Approximate values: calculated results with some random noise added.

Within approximate r2SCAN, the segregation energy (from the interior of AlAs) for Al- or Ga-site Mg at the AlAs-on-GaAs(001) interface (0.78·10¹⁴ at./cm²) comes to about -0.10 eV.
Note on an oxygen–molybdenum defect pair (O_{i}–Mo_{In}) in bixbyite indium oxide: binding energy (positive if they attract) (between neutral defects) with approximate HSE06 is 2.67 eV.
Approximate r2SCAN puts the upper bound on the migration barrier (in all three dimensions) for Br migration by the interstitial mechanism in InGaAs2 (P-4m2, ordered zinc-blende, charge -1) at about 1.2 eV.
Using approximate HSE06, we find that the transition level below conduction band (0/-4) for a carbon–carbon defect pair (C_{B}–C_{B}) in boron nitride (F-43m, #216) (remark: some electrons of C_B–C_B(-4) may be the host's own; C_B–C_B(-4) may not be converged) is 0.5 eV.
The approximate HSE06 functional places the transition level above valence band (0/-1) for a vacancy–selenium defect pair (v_{Mo}–Se_{S}) in 2H-molybdenum disulfide (P63/mmc, #194) at 0.5 eV.
Approximate r2SCAN puts the vacancy formation energy for copper-vacancy-assisted migration of copper-site tungsten in copper at 0.78 eV.
For substitutional O on the N site at the Al0.25Ga0.75N/GaN(0001) interface (2.85·10¹⁴ at./cm²), the segregation energy (from the interior of GaN) expected from approximate HSE06 is about 0.0 eV.
What does approximate r2SCAN give for the segregation energy (from the interior of Ge) of O as an interstitial at the interface of GaAs on Ge(001) (1.55×10¹⁴ per cm²) (remark: a nearly equal site gives another shift)? about -0.19 eV.
System: a carbon atom occupying an oxygen lattice site (C_{O}) in hafnium oxide (Pca21, #29) (remark: the host may rearrange around C_O(+6); C_O(+6) may not be converged; the host may rearrange around C_O(+4)); functional: approximate HSE06; transition level above valence band (+6/+4): 2.58 eV.
The table lists the approximate r2SCAN upper bound on the migration barrier (in all three dimensions) for arsenic hopping between interstitial positions in rutile titanium dioxide (P42/mnm, #136, q=+5) (remark: The test that the top is a first-order saddle didn't settle) as 2.21 eV.
The approximate HSE06 with spin–orbit coupling functional places the electron barrier from the first layer into the second for the In0.0625Al0.9375As0.25Sb0.75/Al0.125Ga0.875As0.1875Sb0.8125 heterojunction, coherently strained to (001)-oriented InAs at -0.43 eV.
In approximate r2SCAN, the free energy of segregation to grain boundaries associated with Se in Ta at 600 K is about -2.9 eV.
Note that the approximate dielectric-dependent hybrid with spin–orbit coupling electron barrier from the first layer into the second for the β-Al1.25In0.25Ga0.5O3/β-AlGaO3 heterojunction, coherently strained to (−201)-oriented β-AlGaO3 is about 0.21 eV.
The metastable transition level below conduction band (0/-1) that approximate HSE06 assigns to a vacancy–calcium defect pair (v_{Al}–Ca_{La}) in rhombohedral lanthanum aluminate (R-3c, #167) (remark: the host may rearrange around Ca_La–v_Al(0)) is 4.0 eV.
Property: transition level above valence band (+1/0); system: a phosphorus–gold defect pair (P_{Si}–Au_{Si}) in silicon; approximate HSE06 value: about 1.10 eV.
The approximate r²SCAN+rVV10 result for the work of separation of the Pb (111)/SrO-terminated cubic perovskite-structured SrTiO3 (001) interface (remark: this method failed a lab check: a work of adhesion's change between two substrates) is about 1.0 J/m².
